Estimates from a network trained on simulations for real and hypothetical materials (not simulated directly)

Formula & Symmetry & System & Functional & Specific surface energy [J m⁻²] \\
\hline
As$_2$Te$_3$ & P1, triclinic & (11$\bar{1}$) surface & ML-DFT-r2SCAN & 0.2 \\
Cu$_3$Ag$_2$Cl$_8$ & P$\bar{1}$, triclinic & (01$\bar{2}$) surface & ML-DFT-r2SCAN & 0.2 \\
Pd$_3$Fe$_5$ & C2/m, monoclinic & (111) surface & ML-DFT-r2SCAN & 1.9 \\
CuLaCaS$_3$ & Pnma, orthorhombic & (100) surface & ML-DFT-r2SCAN & 0.7 \\
Ca$_6$Cu$_4$Hg$_9$GeRh$_2$ & P4/mmm, tetragonal & (110) surface & ML-DFT-r2SCAN & 0.8 \\
Al$_2$Ag$_4$La$_3$ & C2/m, monoclinic & (221) surface & ML-DFT-r2SCAN & 0.9 \\
ZrTc2As & Fm-3m & (100) surface & ML-DFT-r2SCAN & 1.8 \\
V2Mo2C3 & P63/mmc & (20-21) surface & ML-DFT-PBEsol & 2.9 \\
SiAgGeSb3 & C2/c & (100) surface & ML-DFT-r2SCAN & 0.4 \\
Ba$_3$AgBPd$_3$Se$_5$ & I$\bar{4}$2d, tetragonal & (100) surface & ML-DFT-r2SCAN & 0.5 \\
KNSb2O6 & Pmm2 & (010) surface & ML-DFT-r2SCAN & 0.2 \\
Fe$_4$Bi$_2$O$_9$ & Pbam, orthorhombic & (100) surface & ML-DFT-r2SCAN & 0.8 \\